Estimates for ideal, clean interfaces

RuAl (100) on a ScAlN2 (100) [wurtzite (11-20)] substrate
functional: ML-estimated r2SCAN+rVV10
remark: this method failed a lab check: work of separation
interfacial work of separation: 3.1 J/m²

Im-3m Nb(110) on Pnma CsPbBr3(010)
functional: ML-estimated r2SCAN+rVV10
remark: this method failed a lab check: work of separation
interfacial work of separation: 1.6 J/m²

BaO-terminated BaTiO3 (001) (cubic perovskite structure)/Sb (0001) interface
functional: ML-estimated r2SCAN+rVV10
remark: this method failed a lab check: a work of adhesion's change between two substrates
interfacial work of separation: 0.4 J/m²

PbZrO3 (001) on a ZnSnAs2 (100) substrate
functional: ML-estimated r2SCAN+rVV10
interfacial work of separation: 1.1 J/m²

NbAu2 (11-20) on a SrCl2 (110) substrate
functional: ML-estimated r2SCAN+rVV10
remark: this method failed a lab check: work of separation
interfacial work of separation: 0.9 J/m²

P63/mmc NbSe2(0001) on P63/mmc Ta2GaC(0001)
functional: ML-estimated r2SCAN+rVV10
interfacial work of separation: 2.4 J/m²

P21/c Co2Al9(101) on Immm Na2PtO2(011)
functional: ML-estimated r2SCAN+rVV10
remark: this method failed a lab check: work of separation
interfacial work of separation: 1.2 J/m²

NbGa3 (112) on a TaN (10-11) (P-6m2) substrate
functional: ML-estimated r2SCAN+rVV10
interfacial work of separation: 3.6 J/m²